# Output of a DFT surrogate for known or invented materials

With ML-r2SCAN+D3, we obtain for amorphous As22Ge19Sb12S37Se10 (remark: a learned potential made the glass) a ΔE_form of -0.11 eV atom⁻¹.

With ML-r2SCAN+rVV10, we obtain for cobalt aluminide (110)/calcium titanate (100) (remark: this method failed a lab check) a work of separation W_sep of 1.27 J m⁻².

Calculations on the Fm-3m silver(100)/Fd-3m lanthanum zirconate (110) interface with ML-r2SCAN+rVV10 with HSE06 band edges (remark: this method failed a lab check) yield a ΦBn of 2.14 eV.

Calculations on intermetallic Al7Ga5 in Pmm2, No. 25 with ML-DFT-r2SCAN yield a plasma energy ħω_p of 9.67 eV.

Calculations on HfTe2O6 in Pnnm, No. 58 with ML-DFT-r2SCAN yield a formation energy per atom of -1.97 eV atom⁻¹.

Calculations on the (1 0 1) surface of bismuth gallium oxide BiGaO3 in Pm, No. 6 with ML-r2SCAN+rVV10 yield an ionization energy of 6.05 eV.

With ML-r2SCAN+rVV10, we obtain for amorphous Ge15Ga14Te71 (remark: a learned potential made the glass) a modulus of elasticity of 22.4 GPa.

Calculations on bismuth(0001)/Sn-terminated strontium stannate (010) with ML-r2SCAN+rVV10 (remark: this method failed a lab check) yield a work of separation W_sep of 0.60 J m⁻².